Surrogate-model predictions

tetragonal LaOF(101)/orthorhombic Pb3O4(110) junction | surrogate r2SCAN+rVV10 | interfacial work of separation 0.46 J m-2
TaN(11-20) (P-6m2)/cubic Si(111) junction | surrogate r2SCAN+rVV10 (remark: this method failed a lab check: work of separation) | interfacial work of separation 2.99 J m-2
Pm-3m NdCd(111) on Fd-3m Si(100) | surrogate r2SCAN+rVV10 (remark: this method failed a lab check: work of separation) | interfacial work of separation 2.75 J m-2
Cmmm Nb5B6(010) on C2 Ni5Ge3(100) | surrogate r2SCAN+rVV10 | interfacial work of separation 4.93 J m-2
tetragonal CuAu(001)/MoSi2-type TaNi2(112) junction | surrogate r2SCAN+rVV10 | interfacial work of separation 4.1 J m-2
P63/mmc Ti(0001) on Pm-3n Nb3Sn(111) | surrogate r2SCAN+rVV10 | interfacial work of separation 4.21 J m-2
cubic ScB12(111)/trigonal CaMg2N2(0001) junction | surrogate r2SCAN+rVV10 (remark: this method failed a lab check: work of separation) | interfacial work of separation 2.29 J m-2
Pm-3m LiTl(100) on F-43m InAs(110) | surrogate r2SCAN+rVV10 (remark: this method failed a lab check: work of separation) | interfacial work of separation 1.11 J m-2
P212121 ZnO2H2(001) on Pnma SrCaSi(100) | surrogate r2SCAN+rVV10 | interfacial work of separation 2.17 J m-2
film of Rh(001) on BN(0001) (layered boron nitride type) | surrogate r2SCAN+rVV10 (remark: this method failed its lab check) | interfacial work of separation 0.69 J m-2
rhombohedral RbErO2(0001)/cubic MgAl2O4(111) junction | surrogate r2SCAN+rVV10 | interfacial work of separation 1.02 J m-2
cubic LuMg(110)/hexagonal GaN(11-20) junction | surrogate r2SCAN+rVV10 (remark: this method failed a lab check: work of separation) | interfacial work of separation 2.65 J m-2